# ML estimates for possibly hypothetical materials (not first-principles results)

Within ML-r2SCAN+U, the (110) surface of ZrO2 (P42/mnm) is found to have an ionization potential (IP) of 7.5 eV.
CaCd5Ni2Ge (P-62m) was studied in ML-r2SCAN meta-GGA, where its free-carrier plasma frequency equals 4.2 eV.
Within ML-r2SCAN meta-GGA, dysprosium orthoaluminate (P63/mmc, hexagonal) (at 300 K) is found to have a lattice thermal conductivity κ_pure of isotopically pure material of 14 W/m-K.
Within ML-HSE06 hybrid DFT, an Ag-on-In antisite defect in AgInOS (Cc, monoclinic) (remark: further charges may be stable) is found to have an acceptor ionization energy (0/1−) of 0.4 eV.